Surrogate-model predictions

cubic yttria, complex formed by an interstitial vanadium atom and an yttrium vacancy
functional: ML-estimated HSE06
E_bind for V_Y (q = -3) + vanadiumᵢ (q = +2) -> (V_Y–vanadiumᵢ) (q = -1) (positive means attraction): 3.53 eV

β-Ga2O3 (C2/m), In on Ga's site next to Ta on Ga's site
functional: surrogate HSE06
binding energy for E_F pinned at the host's own trapped hole's level: 0.03 eV

ferroelectric orthorhombic HfO2, interstitial Co next to interstitial Na
functional: ML-HSE06
binding energy (positive if they attract) (Co_i(-1) + Na_i(-1) → Co_i–Na_i(-2)): 0.57 eV

WS2 (P63/mmc), diffusing Ge interstitials [+2], bulk 2H
functional: surrogate r2SCAN
diffusion barrier: 1.42 eV

cubic GaAs, nearest-neighbor pair of Sr replacing a Ga atom and Cu substituting for Ga
functional: surrogate HSE06
binding energy associated with Cu_Ga(0) + Sr_Ga(-1) → Cu_Ga–Sr_Ga(-1): 0.38 eV

wurtzite GaN, C_i-Na_i complex
functional: surrogate HSE06
fixed-charge binding energy for C_i(-1) + Na_i(+1) + e⁻ → C_i–Na_i(-1): 1.22 eV

Ge (Fd-3m), mobile interstitial Ru, q = +2, diamond-cubic
functional: estimated r2SCAN
diffusion barrier: 0.87 eV

Al2O3, Nb_Al–V_Al pair in charge state -1, θ-phase
functional: ML-estimated HSE06
long-range migration barrier: 2.84 eV

Sc2O3 (Ia-3), F migration by the interstitial mechanism, bixbyite, charge +1
functional: ML-r2SCAN
rate-limiting migration barrier: 2.16 eV

4H-SiC (P63mc), silicon at a carbon site next to a tin atom occupying a silicon site
functional: estimated HSE06
remark: shallow levels aren't counted
ε(+1/0) − E_V: 0.58 eV

bulk hexagonal BN, magnesium on the boron site next to titanium at a boron site
functional: ML-predicted HSE06
remark: shallow levels aren't counted
thermodynamic -1/-2 level above the valence band: 5.33 eV

wurtzite AlN, complex of the N vacancy and a Mn_i interstitial
functional: ML-predicted HSE06
remark: shallow levels aren't counted
ε(+2/+1) − E_V: 2.61 eV

wurtzite BeO, substitutional Ca on the Be sublattice paired with Te in place of one O atom
functional: ML-HSE06
reaction energy gain for Ca_Be(+1) + Te_O(+2) → Ca_Be–Te_O(+3): 1.97 eV

B4 ZnO, Re_Zn-V_Zn pair
functional: ML-estimated HSE06
remark: shallow levels aren't counted
E(+1/0) − E_VBM: 2.07 eV

quartz-type GeO2, Mg on Ge's site next to interstitial Na
functional: ML-estimated HSE06
fixed-charge binding energy for Mg_Ge(0) + Na_i(+1) → Mg_Ge–Na_i(+1): 0.84 eV

alpha-quartz SiO2 (P3221), one Y atom in place of a host Si atom directly beside F occupying one O site
functional: surrogate HSE06
binding energy (positive if they attract) (F_O(+1) + Y_Si(+1) → F_O–Y_Si(+2)): 1.1 eV

silicon, complex of one N atom in an interstitial position and the Co_i defect at nearest-neighbour separation
functional: ML-predicted HSE06
remark: shallow levels aren't counted
+1/0 ionization level above the VBM: 0.19 eV

hafnon, HfSiO4, La-on-Hf substitution with Zr occupying one Si site as its nearest neighbour
functional: ML-HSE06
binding energy (positive if they attract) (La_Hf(0) + Zr_Si(0) → La_Hf–Zr_Si(0)): 0.17 eV

zinc-blende InP, complex of selenium substituting for phosphorus and tantalum on the indium site
functional: ML-estimated HSE06
charge-conserving binding energy for Se_P(+1) + Ta_In(0) → Se_P–Ta_In(+1): 0.3 eV

MgO (Fm-3m), As on Mg's site next to a vacancy of O
functional: estimated HSE06
remark: shallow levels aren't counted
E(-1/-2) − E_VBM: 6.33 eV

WSe2 (P63/mmc), interstitially diffusing Zr [+1], bulk 2H
functional: estimated r2SCAN
migration enthalpy: 1.81 eV

hexagonal La2O3, nearest-neighbor pair of Si in place of one La atom and a Cu_La substitution
functional: ML-predicted HSE06
remark: shallow levels aren't counted
ε(0/-1) referenced to the valence band edge: 1.8 eV

crystalline InGaZnO4, with Ga and Zn ordered in rows, complex of a Ca atom occupying an In site and Na in place of one Ga atom
functional: surrogate HSE06
binding energy (positive if they attract) (Ca_In(0) + Na_Ga(0) → Ca_In–Na_Ga(0)): 0.6 eV

bulk 2H-MoS2, nearest-neighbor pair of Sn replacing a Mo atom and a N_S substitution
functional: estimated HSE06
remark: shallow levels aren't counted
distance of the -2/-3 level below the conduction band: 0.21 eV